Estimated by a model fitted to DFT

| crystal | method | remark | result |
|---|---|---|---|
| NbB(111) (Cmcm) on a LaZn(111) (Pm-3m) substrate | ML-r²SCAN+rVV10 | - | separation work 3.02 J m⁻² |
| FeBO3(0001) (R-3c) on a SnO2(100) (P42/mnm) substrate | ML-r²SCAN+rVV10 | - | separation work 0.48 J m⁻² |
| P43212 Y2Ge2O7(001) on P42/mmc PtS(101) | ML-r²SCAN+rVV10 | - | separation work 1.18 J m⁻² |
| Hf5Te4(110) (I4/m) on a TaRu(111) (P4/mmm) substrate | ML-r²SCAN+rVV10 | - | separation work 2.52 J m⁻² |
| Fm-3m Cu(100) on I4/mcm Ba3SiO5(001) | ML-r²SCAN+rVV10 | this method failed a lab check: work of separation | separation work 1 J m⁻² |
| NiSi2(110) (Fm-3m) on a BaS(100) (Fm-3m) substrate | ML-r²SCAN+rVV10 | this method failed a lab check: work of separation | separation work 0.6 J m⁻² |
| Sr(111) on LiGaO2(100) (β-NaFeO2 structure) | ML-r²SCAN+rVV10 | this method failed a lab check: a work of adhesion's change between two substrates | ideal work of separation (W_sep) 2.27 J m⁻² |
| TiSi2(111) (Fddd) on a Pb(100) (Fm-3m) substrate | ML-r²SCAN+rVV10 | - | separation work 1.13 J m⁻² |
| rock salt-type HfN(001)–K(110) interface | ML-r²SCAN+rVV10 | this method has passed no lab check, and failed one on pairs that react | ideal work of separation (W_sep) 0.57 J m⁻² |
| ScRh3(100) (Pm-3m) on a ZnSe(100) (F-43m) substrate | ML-r²SCAN+rVV10 | this method failed a lab check: work of separation | separation work 2.65 J m⁻² |
| P-3m1 Ag2F(10-10) on Fd-3m Fe3O4(110) | ML-r²SCAN+rVV10 | - | separation work 1.65 J m⁻² |
| HfH2(101) (I4/mmm) on an Y2BiO2(001) (I4/mmm) substrate | ML-r²SCAN+rVV10 | - | separation work 1.72 J m⁻² |